Surrogate-model predictions

- P63/mmc BaAgSb(10-10) on Pm-3m RbAu(110): estimated r2SCAN+rVV10 work of separation 0.6 J/m²
- Pm-3n Nb3Au(110) deposited on Im-3m molybdenum(100): estimated r2SCAN+rVV10 work of separation 4.8 J/m²
- osmium(0001)–niobium monoxide-type niobium monoxide (110) interface: estimated r2SCAN+rVV10 (remark: this method has passed no lab check, and failed one on pairs that react) work of separation 4 J/m²
- P4/mbm V3B2(110) deposited on P21/c arsenic trisulfide (010): estimated r2SCAN+rVV10 (remark: this method failed a lab check: work of separation) work of separation 3.9 J/m²